At the ML-r2SCAN with HSE06's shift level, amorphous In39Sn34Si27 oxide (remark: a learned potential made the glass; this method failed a lab check) shows a predicted optical band gap (Tauc) of 2.9 eV. At the ML-r2SCAN with HSE06's shift level, glassy gallium aluminum oxide (Al/(Ga+Al) = 0.05) (remark: a learned potential made the glass; this method failed a lab check) shows a predicted optical band gap (Tauc) of 3.4 eV. At the ML-r2SCAN with HSE06's shift level, glassy HfSiZrO$_x$ (Hf:Si:Zr = 42:40:18) (remark: a learned potential made the glass; this method failed a lab check) shows a predicted optical band gap (Tauc) of 5.6 eV. At the ML-r2SCAN with HSE06's shift level, glassy Ti–Ga–Te–Se (27 at.% Ti, 25 at.% Ga, 33 at.% Te and 15 at.% Se) (remark: a learned potential made the glass; this method failed a lab check) shows a predicted optical band gap (Tauc) of 1.4 eV.